Rough figures, taken from calculations and perturbed at random

We ran approximate HSE06 on Li on the Ga site beside Ca in place of one Ga atom in wurtzite GaN and found that its stabilization energy of the pair in Ca_Ga(-1) + Li_Ga(-1) → Ca_Ga–Li_Ga(-2) is -0.34 eV.
We ran approximate HSE06 on tantalum at a hafnium site in ferroelectric orthorhombic HfO2 and found that its ε(+1/0) measured down from the conduction band edge is 1.84 eV.
When antimony migration by the interstitial mechanism in BeO [P63mc] (wurtzite, charge +3) is calculated with approximate r2SCAN (remark: In r2SCAN a form with the displaced host atom further from the guest, or the host further rearranged, lies up to 0.1 eV below the lowest compact form), the hopping barrier for long-range diffusion (in all three dimensions) is 2.08 eV.
We ran approximate HSE06 on the first-neighbour pair formed by substitutional Sn on the In site and a vacancy on the In sublattice in InGaZnO4 [P2/m] (an ordered alloy) and found that its -1/-2 transition level relative to the CBM (downward) is 2.06 eV.